Predictions of a model fitted to DFT for materials that may not exist.

When Mg(0001) on SiO2(110) (rutile structure) is calculated with ML-r2SCAN+rVV10 (remark: this method failed a lab check), the W_sep is 1.0 J m⁻².
We ran ML-r2SCAN+rVV10 on Cu(001) on top of Mo₂N(001) (anti-anatase structure) (remark: this method failed a lab check) and found that its W_sep is 3.0 J m⁻².
We ran ML-r2SCAN+rVV10 on Ce(001) on top of Ca-ended CaSnO₃(010) (orthorhombic perovskite structure) (remark: this method failed a lab check) and found that its W_sep is 1.5 J m⁻².
When Os(0001) on top of Pd-ended PdCoO₂(0001) (delafossite structure) is calculated with ML-r2SCAN+rVV10 (remark: this method failed a lab check), the W_sep is 5.3 J m⁻².
We ran ML-r2SCAN+rVV10 on Al(001) on top of TaC(001) (rock salt structure) (remark: this method failed a lab check) and found that its W_sep is 1.8 J m⁻².
When La(001) on top of V-ended VB₂(0001) (aluminium diboride structure) is calculated with ML-r2SCAN+rVV10 (remark: this method failed a lab check), the W_sep is 2.9 J m⁻².
We ran ML-r2SCAN+rVV10 on Tl(0001) on top of Nb₂O₅(111) (B-type pentoxide structure) (remark: this method failed a lab check) and found that its W_sep is 0.5 J m⁻².
When Ru(0001) on top of ZrSi₂(001) (C49 structure) is calculated with ML-r2SCAN+rVV10 (remark: this method failed a lab check), the W_sep is 4.5 J m⁻².